Estimates, from a fitted model

For each compound: ML-estimated thermal conductivity κ [W/(m K)]; ML-estimated Debye temperature θ_D [kelvin]; ML-estimated highest phonon frequency [cm-1]; ML-estimated volume per atom [Å³ per atom]
Ba0.08Mn0.92PO3, 2.93, 470, 1133, 12.2
NiS3, 6.8, 360, 507, 17.2
TlBaF3 [Pm-3m], 1.07, 190, 306, 21
ReC5ClO5, 4.10, 210, 2068, 17.7
CrAs2, 6.4, 430, 319, 16.1
Sr0.83Ca0.17TiO3, 4.87, 540, 724, 11.8
Cs0.6Li0.4F, 0.77, 220, 334, 19.5
Pd(FeSi3)4, 11.0, 650, 485, 13.1
Cd0.45Be0.55Te [F-43m], 3.60, 220, 458, 27
YGaCuRe2O11, 2.02, 350, 994, 13.5
As0.85BP0.15 [F-43m], 298, 680, 782, 13.3
NbN0.609P0.261O0.1, 13.4, 460, 616, 12.3
NaGa2AgSe4, 0.87, 190, 267, 25
Mg0.999Gd0.001MoO4, 2.68, 420, 977, 13.5
SnSe2S3, 1.63, 190, 392, 26
SrLiP, 3.54, 380, 389, 22
Cs2Ag4S3, 0.317, 160, 272, 26
Ga3NiAg3Te6S, 0.54, 170, 318, 26
Zn0.96Cd0.04S, 10.2, 330, 327, 20
Ga2Ag3Bi3S9, 0.458, 200, 352, 23
SBr4, 0.98, 120, 414, 33
Ba3AlSb3, 0.84, 180, 260, 38
Al3S4, 3.30, 490, 479, 17.9
EuCuSCl2, 1.42, 230, 308, 22